Machine-learning estimates, not calculations

Crystal  Method  Remark  Ideal work of separation [J/m²]
P4mm BaTiO3(100) on P6/mmm Li3N(11-20)  ML-predicted r2SCAN+rVV10  -  2.86
Rh(110) (Fm3̄m) grown on TlInS₂(101̄0) (P6₃/mmc)  ML-predicted r2SCAN+rVV10  this method failed a lab check: work of separation  2.17
YMg(110) (Pm3̄m) grown on CuBS₂(101) (I4̄2d)  ML-predicted r2SCAN+rVV10  this method failed a lab check: work of separation  2.28
Ca(001)–LaScO₃(100) interface  ML-predicted r2SCAN+rVV10  this method failed a lab check: a work of adhesion's change between two substrates  1.06
NiSi₂(111) (Fm3̄m) grown on MgI₂(0001) (P3̄m1)  ML-predicted r2SCAN+rVV10  this method failed a lab check: work of separation  0.28
Ru(0001)–MoSi₂(101) interface  ML-predicted r2SCAN+rVV10  this method has passed no lab check, and failed one on pairs that react  4.6
SrNbO₃(010) (Pnma) grown on BaZnOS(010) (Cmcm)  ML-predicted r2SCAN+rVV10  this method failed a lab check: work of separation  0.88
P42/mnm SnO2(100) on P213 RuSi(110)  ML-predicted r2SCAN+rVV10  -  2.54
Ru(101̄1) (P6₃/mmc) grown on In(110) (I4/mmm)  ML-predicted r2SCAN+rVV10  -  3.02
AgTaF₆(001) (P4₂/mcm) grown on CsCuO(100) (Cmcm)  ML-predicted r2SCAN+rVV10  -  1.05
Fm-3m ThSe(100) on P4/nmm SnO(001)  ML-predicted r2SCAN+rVV10  this method failed a lab check: work of separation  0.57
P-1 HfZrO4(001) [baddeleyite (001)] on P-421m AgYTe2(001)  ML-predicted r2SCAN+rVV10  -  0.97
Au(110) (Fm3̄m) grown on CdGeAs₂(100) (I4̄2d)  ML-predicted r2SCAN+rVV10  this method failed a lab check: work of separation  1.61
Ru(101̄1) (P6₃/mmc) grown on ZrRh₃(100) (Pm3̄m)  ML-predicted r2SCAN+rVV10  -  5.11
TiSi₂(001) (Fddd) grown on MgCl₂(0001) (P3̄m1)  ML-predicted r2SCAN+rVV10  this method failed a lab check: work of separation  0.3
P42/mnm TiO2(110) on R-3m CuRhO2(10-14)  ML-predicted r2SCAN+rVV10  -  2.58
Ru₂B₃(101̄2) (P6₃/mmc) grown on Yb(111) (Fm3̄m)  ML-predicted r2SCAN+rVV10  -  3.24
Pa-3 RuSe2(100) on P21/c NdSe2(100)  ML-predicted r2SCAN+rVV10  -  1.14
La₃TaO₇(100) (Cmcm) grown on Ba₃GeO(010) (Pnma)  ML-predicted r2SCAN+rVV10  -  1.6
HfRu(110) (Pm3̄m) grown on Pt₂Si(100) (I4/mmm)  ML-predicted r2SCAN+rVV10  -  4.13
TiSi₂(010) (Cmcm) grown on TiGa₃(001) (I4/mmm)  ML-predicted r2SCAN+rVV10  -  3.2
BaTiO₃(112̄0) (R3m) grown on Bi₂OS₂(001) (P4/nmm)  ML-predicted r2SCAN+rVV10  -  0.53
Be(0001)–MgTiO₃(101̄4) interface  ML-predicted r2SCAN+rVV10  this method failed a lab check: a work of adhesion's change between two substrates  1.07
CuTe(001) (Pmmn) grown on AlAs(110) (F4̄3m)  ML-predicted r2SCAN+rVV10  this method failed a lab check: work of separation  0.24
V₃Si(110) (Pm3̄n) grown on Ag₂O(110) (Pn3̄m)  ML-predicted r2SCAN+rVV10  this method failed a lab check: work of separation  5.02
Ir(001)–LaInO₃(001) interface  ML-predicted r2SCAN+rVV10  this method failed a lab check: a work of adhesion's change between two substrates  2.21
LaRh(001) (Cmcm) grown on AlAs(110) (F4̄3m)  ML-predicted r2SCAN+rVV10  this method failed a lab check: work of separation  1.99
NiGe(101) (Pnma) grown on NaErS₂(101̄1) (R3̄m)  ML-predicted r2SCAN+rVV10  this method failed a lab check: work of separation  1.02
CoSi(100) (P2₁3) grown on Sc₃InN(110) (Pm3̄m)  ML-predicted r2SCAN+rVV10  -  2.84
LaSeF(101̄0) (P6₃/mmc) grown on BeO(101̄0) (P6₃mc)  ML-predicted r2SCAN+rVV10  -  1.12
Co(0001) (P6₃/mmc) grown on KHoS₂(101̄4) (R3̄m)  ML-predicted r2SCAN+rVV10  this method failed a lab check: work of separation  1.45
Ga(010)–BaSO₄(100) interface  ML-predicted r2SCAN+rVV10  this method failed a lab check: a work of adhesion's change between two substrates  0.57